{"formula": "Rb2Na2Mg3H10", "sg": "I4/mmm", "xc": "ML-r²SCAN shifted to the HSE06 gap", "birefringence at long wavelengths": 0.0082}
{"formula": "amorphous 71.8TeO2·18.6Al2O3·9.6Ta2O5", "xc": "ML-r²SCAN with HSE06's shift", "remark": "a learned potential made the glass; this method failed a lab check", "refractive index at 633 nm": 2.010}
{"formula": "amorphous Zr0.6Zn0.4O0.64N0.64", "xc": "ML-r²SCAN+rVV10", "remark": "a learned potential made the glass", "mean coordination of the cations": 5.16}
{"formula": "Ca9O10", "sg": "P-1", "xc": "ML-r²SCAN+U", "estimated least direct gap [eV]": 4.10}
{"formula": "N2H8Cu3Sb4O12F4", "sg": "P21/c", "xc": "ML-r²SCAN+rVV10 shifted to the HSE06 gap", "birefringence at 589 nm": 0.056}
{"formula": "Mo3CrZr4", "sg": "Pm-3m", "xc": "ML-r2SCAN", "net moment [μB/atom]": 0.002}
{"formula": "Ca6H2Cl3OTl", "sg": "C2/c", "xc": "ML-r²SCAN+rVV10", "elastic constant (C12) [GPa]": 24}
{"formula": "VNaP3HO10", "sg": "Amm2", "xc": "ML-r²SCAN+U", "transverse sound speed [km/s]": 3.67}